Neural-network predictions for possibly hypothetical materials (not first-principles results):

At the ML-DFT-r2SCAN level, In3 Ru1 Sc4 in P4/mmm shows a modulus of rigidity (G) of 42.6 GPa. According to ML-DD-RSH-CAM with spin-orbit coupling, Cs2 Hf1 Te5 in I4/mcm has an estimated E$_{g}$ of 1.27 eV. At the ML-DFT-r2SCAN level, Al1 Nb1 O4 in C2/m shows a r2SCAN electronic dielectric constant of 3.92. According to ML-r²SCAN with HSE06 band edges, Sc$_{5}$Sn$_{3}$ on AlGaN$_{2}$ (0001) (remark: this method failed a lab check) has a Schottky barrier Φ$_{n}$ of 1.33 eV. According to ML-HSE06 + SOC, the InAs$_{0.75}$P$_{0.25}$/In$_{0.125}$Ga$_{0.875}$As$_{0.875}$Sb$_{0.125}$ interface, coherently strained to (001)-oriented InP (remark: this method failed a lab check) has an E$_{v}$(first layer) - E$_{v}$(second layer) of -0.19 eV. According to ML-DFT-HSE06, a barium-on-silver antisite in Ag5 Ba2 La1 Te6 in C2/m (remark: further charges may be stable) has an ε(0/+) − E$_{v}$ of 1.44 eV. According to ML-r²SCAN+rVV10 with HSE06 band edges, an indium-for-cadmium substitution in ordered CdSe$_{0.25}$S$_{0.75}$ in Pmn2$_{1}$ (remark: further charges may be stable) has an ε(0/+) − E$_{v}$ of 2.00 eV. At the ML-DFT-HSE06 level, Pb on Tl's site in YTl3O6 in Ia-3 (remark: further charges may be stable) shows an ε(0/+) − E$_{v}$ of 1.49 eV.